We used a machine-learned model to estimate what the named method would give for every value below; these are not calculations or measurements. Some random noise has been added.

For the interfacial segregation energy (energy at the preferred interface site, taking the semiconductor interior as zero) of the scandium interstitial at the Si (110) face beneath a layer of GdSi (remark: an idealized interface), ML-estimated r²SCAN yields -1.6 eV.
Based on ML-estimated HSE, the pairing energy (energy cost of separating the pair) for neutral pair from neutral constituents for Fe on Ge's site next to Fe on Si's site in zinc-blende SiGe (F-43m, an ordered alloy) is estimated at 1.31 eV.
ML-estimated r²SCAN puts the separation energy per unit area (after relaxation, impurity kept on the side that minimizes the energy) for the interface between Pb (001) and Sn-terminated Zr$_{2}$SnC (0001) containing carbon impurities at 1.2e15 cm⁻² (remark: not checked against measurements) at about 0.8 J/m^2.
For a defect pair of a vacancy on the Ge sublattice and a W dopant on a Ge site in zinc-blende Si₀.₅Ge₀.₅ (chemically ordered alloy), we find the ML-estimated HSE binding energy (positive if they attract) (between neutral defects) to be about 2.1 eV.
